Estimates for ideal, clean interfaces

Within ML-r2SCAN+rVV10, Imma MgB7(001) on P-3m1 TiS2(0001) is found to have a work of separation of 1 J/m².
Within ML-r2SCAN+rVV10, Ti(0001)/LiYF4(112) (remark: this method failed a lab check: a work of adhesion's change between two substrates) is found to have a work of separation of 1.1 J/m².